# Predictions of a model fitted to DFT for known or invented materials (not calculations)

crystal & symmetry & system & functional & remark & result \\
\hline
Ti$_{5}$Te$_{4}$(110)/cubic GaN(110) contact & - & - & ML-r2SCAN+rVV10 with HSE06 band edges & this method failed a lab check & electron barrier height 0.6 eV \\
Tl(0001) on LaAlO3(10−10) (rhombohedral perovskite structure) & - & - & ML-r2SCAN+rVV10 & this method failed a lab check & separation work 0.5 J m⁻² \\
monoclinic RaZnScF$_{7}$ & P2$_{1}$/c & - & ML-r2SCAN+U & - & modulus of elasticity in shear 28 GPa \\
Ir3Pb on amorphous SiO2 & - & - & ML-r2SCAN & a learned potential made the glass; this method failed a lab check & effective metal work function 4.2 eV \\
cubic In$_{3}$GaSb$_{4}$(100) & P$\bar{4}$3m & - & an ML model of the study of adsorption in HSE06+D4 (starting from r2SCAN's structures) & - & E$_{ads}$(Cl) from HSE06+D4 -0.7 eV \\
melt-quenched amorphous FeSiB (atomic ratio Fe:Si:B = 83:5:12) & - & - & ML-r2SCAN & a learned potential made the glass & ρ 7.3 g/cm^3 \\
trigonal Na$_{4}$In$_{3}$Ga$_{2}$Ag$_{6}$Se$_{15}$ & P3m1 & - & ML-r2SCAN+rVV10 & - & ħω_p 1.6 eV \\
amorphous Hf36Al28Zr21Si15 oxide & - & - & ML-r2SCAN with HSE06's shift & a learned potential made the glass; this method failed a lab check & predicted optical band gap E$_{g}$ from the Tauc plot 5.5 eV \\
trigonal Pd$_{2}$InTe$_{3}$(10$\bar{1}$2) & P$\bar{3}$m1 & - & ML-r2SCAN+rVV10 & - & E$_{vac}$ − E$_{F}$ 4.8 eV \\
tetragonal Sr$_{3}$Ca$_{4}$Cu$_{2}$SnSbPd & P4mm & - & ML-r2SCAN & - & modulus of elasticity in shear 22 GPa \\
cubic Lu$_{6}$Al$_{2}$C(331) & Fm$\bar{3}$m & - & ML-r2SCAN+rVV10 & - & γ$_{surf}$ 1.6 J m⁻² \\
orthorhombic Ba$_{3}$ScBi$_{3}$ & Cmce & Lu atom occupying a Ba lattice site (LuBa) & an ML model of the study of a defect (r2SCAN+rVV10, against HSE06's band edges, with one trapped carrier's self-interaction removed) & further charges may be stable & mid-gap defect formation energy in the most favourable chemical-potential limit 1.2 eV \\